Surrogate-model predictions

β-Ga2O3, complex of lithium replacing a gallium atom and interstitial copper by ML-HSE06 (remark: shallow levels aren't counted) → ε(0/-1) referenced to the valence band edge 3.01 eV
β-Si3N4 (space group P63/m), complex of Ag substituting for Si and Ga in place of one Si atom by surrogate HSE06 (remark: shallow levels aren't counted) → -3/-4 ionization level above the VBM 3.71 eV
anatase TiO2, Si on the O site beside Li on the Ti site by ML-estimated HSE06 (remark: shallow levels aren't counted) → +1/-1 ionization level above the VBM 3.46 eV
cubic Y2O3, nearest-neighbour pair of a single N atom replacing O and C on the O sublattice by ML-estimated HSE06 (remark: shallow levels aren't counted) → energy of the -1/-3 transition above the valence band top 4.24 eV
monoclinic HfO2 (space group P21/c), Si on Hf's site next to interstitial vanadium (V, which isn't a vacancy) by ML-predicted hybrid DFT (HSE06) (remark: shallow levels aren't counted) → ε(−1/−2) − E_v 5.1 eV
B1 MgO, Ca replacing a Mg atom next to O on the Mg site by ML-HSE06 (remark: shallow levels aren't counted) → E(-2/-3) − E_VBM 5.96 eV
silicon, empty Si lattice site as a nearest neighbour of the Mn interstitial by ML-predicted HSE06 (remark: shallow levels aren't counted) → transition level above valence band (0/-1) 0.89 eV
zinc-blende InP (space group F-43m), B_In-C_In complex by ML-predicted HSE06 (remark: shallow levels aren't counted) → +1/-1 level, VBM-referenced 1.29 eV